ML estimates for materials that may not exist (not simulated directly).

At the ML-r²SCAN+rVV10 level, the (010) surface plane of monoclinic CdZn7P16 [No. 7] shows a surface energy of 0.85 J/m².
At the ML-r2SCAN meta-GGA level, the (001) surface of Sc3TaMn8 [P1] shows a surface energy of 1.92 J/m².
According to ML-r²SCAN+rVV10, the (150) surface plane of orthorhombic La3CuO [No. 63] has a surface energy of 0.97 J/m².
At the ML-r2SCAN meta-GGA level, the (100) surface plane of orthorhombic TiRh5 [No. 65] shows a surface energy of 2.51 J/m².
At the ML-r2SCAN meta-GGA level, the (001) surface plane of monoclinic Ca2ZnRuO6 [No. 12] shows a surface energy of 1.03 J/m².
At the ML-r2SCAN meta-GGA level, the (104) surface of Sc6MnZn5 [P4/mmm] shows a surface energy of 1.42 J/m².
According to ML-r2SCAN meta-GGA, the (113) surface plane of tetragonal BaSi2P2 [No. 105] has a surface energy of 0.78 J/m².
According to ML-DFT-LDA, the (11-1) surface plane of monoclinic CsKBaSiO4 [No. 12] has a surface energy of 0.47 J/m².